| Compound | Symmetry | System | Theory | Remark | Result |
|---|---|---|---|---|---|
| PtCoO2(01-12) (R-3m) deposited on dysprosium oxide (110) (Ia-3) | - | - | ML-r2SCAN+rVV10 with HSE06 band edges | this method failed a lab check; 4f levels left out | electron Schottky barrier 3.03 eV |
| β-AlIn0.25Ga0.75O3/β-In0.25Ga1.75O3 grown on β-Al0.25Ga1.75O3(010) | - | - | an ML model of a dielectric-dependent hybrid with spin–orbit coupling | this method failed a lab check | conduction-band edge of β-In0.25Ga1.75O3 above that of β-AlIn0.25Ga0.75O3 -0.87 eV |
| Sr3Ti2Sn(BO3)6 | P-1, no. 2 | - | ML-DFT (r2SCAN) | - | clamped-ion permittivity ε∞ computed with the r2SCAN functional 3.43 |
| ZnCoO2 | P6_3/mmc, no. 194 | - | ML-hybrid DFT (HSE06) | - | estimated energy gap 2.39 eV |
| titanium(IV) oxide | P4_2/mnm, no. 136 | H at an interstitial site | ML-r2SCAN with HSE06 band edges | further charges may be stable | (1+/0) CTL above the VBM 3.24 eV |
| zinc fluoride (110) (P4_2/mnm)/strontium tungstate (001) (I4_1/a) junction | - | - | ML-r2SCAN+rVV10 with HSE06 band edges | - | valence-band edge of ZnF2 above that of SrWO4 -0.90 eV |
| MgSnP2O7 | P-1, no. 2 | neutral O vacancy, O-rich growth conditions | ML-DFT (r2SCAN) | - | defect formation energy 4.35 eV |
| amorphous Pr0.9Hf0.1O1.55 on GaN | - | - | ML-r2SCAN with hybrid band edges | a learned potential made the glass; this method failed a lab check; 4f levels left out | conduction-edge offset (Pr0.9Hf0.1O1.55 minus GaN) 1.51 eV |
| Ag2NO3F | Cm | Ag vacancy | ML-hybrid DFT (HSE06) | further charges may be stable | acceptor ionization energy (0/1-) 0.64 eV |
| Mg2ZrSn | P4/mmm, no. 123 | (2 1 1) slab | ML-r2SCAN+rVV10 | - | work function Φ 3.80 eV |
| Li3SiAsPIr | I4/mmm, no. 139 | - | ML-r2SCAN+rVV10, quasi-harmonic to first order | - | r²SCAN orientation-averaged coefficient of linear thermal expansion at 300 K 18.4 10⁻⁶/K |
| MnRh4Ga3 | R-3m | - | ML-DFT (r2SCAN) | - | formation energy from the elements -0.74 eV per atom |